HfZn2/AlN(0001) interface | ML-DFT-r2SCAN | interfacial energy γ: 1.21 J/m²
Pt2Ge/ZnS(110) interface | ML-DFT-r2SCAN | interfacial energy γ: 1.09 J/m²
Ca/AlGaN2(10-10) interface | ML-DFT-r2SCAN | interfacial energy γ: -0.27 J/m²
ScAl3/4H-SiC(0001) interface | ML-DFT-r2SCAN | interfacial energy γ: 1.61 J/m²
Ti3Pd5/InP(110) interface | ML-DFT-r2SCAN | interfacial energy γ: 0.07 J/m²
TiZn3 on InGaP2(110) | ML-DFT-r2SCAN | interfacial energy γ: 0.42 J/m²
Pd2Ge on Ge(001) | ML-DFT-r2SCAN | interfacial energy γ: 0.86 J/m²
Ga/CdZnTe2(110) interface | ML-DFT-r2SCAN | interfacial energy γ: 0.54 J/m²
W/F-terminated diamond(111) interface | ML-DFT-r2SCAN | interfacial energy γ: -1.88 J/m²
HfN/Ga2AsSb(001) interface | ML-DFT-r2SCAN | interfacial energy γ: 1.09 J/m²
Fe3Si on 4H-SiC(000-1) | ML-DFT-r2SCAN | interfacial energy γ: 2.85 J/m²
PtSn2/Cd2SeTe(110) interface | ML-DFT-r2SCAN | interfacial energy γ: 0.65 J/m²